Surrogate-model predictions.

With ML-r2SCAN+rVV10, we obtain for amorphous PbO–La2O3–Y2O3 (78.8 mol% PbO, 12.1 mol% La2O3, 9.1 mol% Y2O3) (remark: a learned potential made the glass) a mean nearest-neighbour bond distance of 2.327 Å.

With ML-r2SCAN+rVV10, we obtain for amorphous HfO2-TiO2-SiO2 (molar ratio 63:27:10) (remark: a learned potential made the glass) a mean nearest-neighbour bond distance of 2.031 Å.

Calculations on amorphous Si31Hf26B25Ni18 (mass density 1.835 g cm⁻³) with ML-r2SCAN+rVV10 (remark: a learned potential made the glass) yield a mean nearest-neighbour bond distance of 2.285 Å.

With ML-r2SCAN+rVV10, we obtain for amorphous Ga2O3-SiO2 (molar ratio 72.4:27.6) (remark: a learned potential made the glass) a mean nearest-neighbour bond distance of 1.854 Å.